## SrCaSi [Pnma]
ML-r2SCAN results
average LO phonon energy: 27.4 meV

## LaErH$_2$Se$_2$O$_6$ [R3m]
ML-r2SCAN results
average LO phonon energy: 45.6 meV

## Ca$_4$As$_2$Te [I$\bar{4}$2d]
ML-r²SCAN+rVV10 and r²SCAN results
average LO phonon energy: 26.0 meV

## BeGa$_2$Se$_4$ [I$\bar{4}$]
ML-r2SCAN results
average LO phonon energy: 34.2 meV